## Zn in W at 800 K
ML-r2SCAN results
free energy of segregation to grain boundaries: -0.89 eV

## Sr₂B₂S₆ (space group No. 14), B/S site exchange, charge: 0
ML-r2SCAN results
energy to exchange two nearby atoms: 5.23 eV

## Ag₂ZnYO₄ (space group No. 10)
ML-r2SCAN+U results
shear modulus: 24.0 GPa

## strontium stannate/sodium antimonate interface (substrate: PbHfO₃(001))
an ML model of a dielectric-dependent hybrid + SOC results
remark: this method failed a lab check
hole barrier from the first layer into the second: -0.15 eV

## Rb₃TlP₄H₆O₁₅(101) surface (space group No. 6), from the bulk band edges
ML-HSE06 results
ionization potential: 7.05 eV

## YBi₂ (space group No. 64)
ML-r2SCAN+rVV10 results
shear modulus: 26.6 GPa

## YGa6 on Cd2SeTe(001)
ML-r2SCAN with HSE06 band edges results
remark: this method failed a lab check
electron barrier: -0.22 eV

## R-3m RbLuSe2(10-14) on P-3m1 La2O2S(01-11)
ML-r2SCAN+rVV10 results
remark: this method failed a lab check
work of separation: 0.79 J/m²

## Na₂GeP₂ (space group No. 72)
ML-r2SCAN results
electron effective mass: 0.82 m_e

## W₈MnAl (space group No. 65), W/Al site exchange, charge: 0
ML-r2SCAN results
energy to exchange two nearby atoms: 0.47 eV

## LaPt2 on AlAs(110)
ML-r2SCAN results
interface energy: 0.36 J/m²

## YZr₂N(061) surface (space group No. 36)
ML-r2SCAN results
surface energy: 1.53 J/m2

## Pt₂Ga₂O₇(111) surface (space group No. 227)
ML-r2SCAN results
surface energy: 1.67 J/m2

## KMgSeO₄·H₂O(100) surface (space group No. 31), from the bulk band edges
ML-r2SCAN results
ionization potential: 6.72 eV

## Y5MgRu4 (space group R-3m)
ML-r2SCAN+rVV10, from the Fermi surface results
mean plasma frequency: 4.31 eV

## 2L-(SeO)₂TeO₄
ML-r2SCAN+rVV10 results
remark: this method failed a lab check
work of separation: 0.382 J/m²